Calculated results with some random noise added

α-Al2O3 (R-3c), Ca on Al's site next to La on Al's site by approximate HSE (remark: the host may rearrange around Ca_Al–La_Al(+1)) → pair binding energy ((Ca_Al–La_Al)[+] formed from Ca_Al[0] + La_Al[+], positive = bound) 0.64 eV
HfO2 (Pca21), Sc on Hf's site next to Sr on Hf's site by approximate HSE (remark: the host may rearrange around Sc_Hf–Sr_Hf(+2); the host may rearrange around Sc_Hf–Sr_Hf(+1)) → ε(+/2+) − E_v 0.59 eV
3C-SiC, H–B defect pair (Hᵢ–B_C) by approximate HSE → pair binding energy (Fermi level at the valence band maximum, positive = bound) 0.65 eV
β-Ga₂O₃, vacancy–Ca defect pair (VO–CaGa) by approximate HSE → pair binding energy ((Ca_Ga–Va_O)[−] formed from Ca_Ga[−] + Va_O[0], positive = bound) 0.5 eV
wurtzite GaN (P63mc), P on N's site next to interstitial H by approximate HSE → pair binding energy (Fermi level at the valence band maximum, positive = bound) -0.49 eV
Si-I, Te–S defect pair (TeSi–SSi) by approximate HSE → E_c − ε(+/2+) 0.21 eV